Machine-learning estimates (not calculations)

[ML-DFT (r2SCAN)] Ca3TaO6 [R-3], Ca–Ta exchange defect, charge: 0: close anti-site pair energy = 1.61 eV
[ML-DFT (r2SCAN)] NaCuVO4 [Imma], Cu–Na exchange defect, charge: 0: close anti-site pair energy = 0.59 eV
[an ML model of the study of a defect (r2SCAN, against HSE06's band edges)] AgInS2 [Pna21], interstitial H atom (remark: further charges may be stable): defect formation energy at mid-gap under the most favorable growth conditions = 0.97 eV
[ML-DFT (r2SCAN)] SmScTa6N12 [Ibca]: formation enthalpy = -1.42 eV/atom
[ML-r2SCAN+U+rVV10] BiNi2Re2TaO14 [P3]: formation enthalpy = -1.72 eV/atom
[ML-DFT (r2SCAN)] In3N [Cmmm], (010) surface plane: surface energy γ = 0.23 J/m^2
[ML-hybrid DFT (HSE06)] Ca5ScAs3O14 [P-1]: estimated energy band gap = 5.63 eV
[ML-G0W0 with spin-orbit coupling] CaPbAl4O8 [P21]: estimated energy band gap = 6.08 eV